Calculated results with some random noise added

Task: estimate the approximate r2SCAN result for Hf on interstitial sites carrying total charge +2 in Y3Al5O12 (garnet).
Answer: migration barrier (in all three dimensions) 2.15 eV

Task: estimate the approximate HSE06 result for sulfur substituting for carbon beside magnesium replacing a silicon atom in 4H-SiC.
Answer: binding energy associated with Mg_Si(-2) + S_C(+2) → Mg_Si–S_C(0) 2.9 eV

Task: estimate the approximate HSE06 result for the nearest-neighbour pair of one P atom in place of a host Si atom and one C atom in place of a host O atom in α-quartz SiO2 (space group P3221) (remark: the host may rearrange around C_O–P_Si(+3); C_O–P_Si(+3) may not be converged).
Answer: transition level above valence band (+3/+1) 1.17 eV

Q: What does approximate HSE06 give for C on the O sublattice with substitutional Mg on the In site as its nearest neighbour in bixbyite In2O3 (remark: C_O–Mg_In(+5) may not be converged; C_O(+6) may not be converged; the host may rearrange around Mg_In(+1))?
A: The pair binding energy for a Fermi level at the host's own trapped hole's level is 2.58 eV.

Task: estimate the approximate HSE06 result for the B_Si-C_N pair in β-Si3N4.
Answer: pair binding energy for a Fermi level at the valence band's top 1.46 eV

Q: What does approximate r2SCAN give for Ni(i)^+2 in Ga2O3 (space group C2/m) (β-phase, unpaired electrons: 2)?
A: The energy barrier for diffusion (excluding formation) (along [0 1 0]) is 1.07 eV.

Task: estimate the approximate HSE06 result for Al occupying one Hf site as a nearest neighbour of one Sr atom in place of a host Hf atom in ferroelectric orthorhombic HfO2 (remark: the host may rearrange around Al_Hf–Sr_Hf(0); the host may rearrange around Al_Hf–Sr_Hf(-1)).
Answer: thermodynamic 0/-1 level above the valence band 0.83 eV

Q: What does approximate HSE06 give for the Ca_Al substitutional defect and the Al vacancy on neighbouring sites in α-Al2O3 (remark: Ca_Al–v_Al(+1) can rearrange into a lower defect; a lower state of Ca_Al–v_Al(+1) may be missing; Ca_Al–v_Al(0) can rearrange into a lower defect; Ca_Al–v_Al can rearrange into a lower defect)?
A: The (+1/0) level measured from the valence band maximum is 1.69 eV.

Q: What does approximate HSE06 give for substitutional Ta on the Hf site paired with the C_O substitutional defect at nearest-neighbour distance in Hf0.5Zr0.5O2 in hafnia's polar orthorhombic form, with Hf and Zr in alternate (001) planes (remark: some electrons of C_O–Ta_Hf(-5) may be the host's own)?
A: The -3/-5 thermodynamic level (from VBM) is 5.59 eV.

Task: estimate the approximate HSE06 result for a complex of an oxygen atom occupying a nitrogen site and the nitrogen vacancy in cubic BN (remark: O_N–v_N can rearrange into a lower defect; v_N can rearrange into a lower defect).
Answer: binding energy at E_F = the conduction band's bottom 1.31 eV

Q: What does approximate r2SCAN give for H_i^+1 in InGaZnO4 (ordered crystalline)?
A: The long-range migration barrier (along [0 1 0]) is 0.13 eV.

Task: estimate the approximate HSE06 result for the first-neighbour pair formed by Be at a site normally held by Al and Be occupying one Al site in zinc-blende AlAs (space group F-43m).
Answer: binding energy with the Fermi level at the conduction band's bottom -0.59 eV

Q: What does approximate r2SCAN give for interstitial Sn in charge state +4 in SrTiO3 (tetragonal)?
A: The migration barrier (in all three dimensions) is 1.53 eV.

Q: What does approximate HSE06 give for the 1NN complex of a single In atom replacing Cd with In at a site normally held by Cd in zinc-blende CdTe (space group F-43m)?
A: The position of the +2/0 level above the VBM is 1.6 eV.

Q: What does approximate HSE06 give for one H atom in an interstitial position as a nearest neighbour of the F_i defect in monoclinic ZrO2 (remark: F_i–H_i can rearrange into a lower defect; the host may rearrange around F_i(0); F_i can rearrange into a lower defect)?
A: The complex binding energy for total charge +1 is -0.21 eV.

Q: What does approximate r2SCAN give for As in interstitial configuration carrying total charge +3 in rutile SnO2 (remark: r2SCAN's barrier changed by -0.36 eV from the smaller supercell to the larger, so it may not be converged in the cell's size)?
A: The hopping barrier for long-range diffusion (in all three dimensions) is 2.31 eV.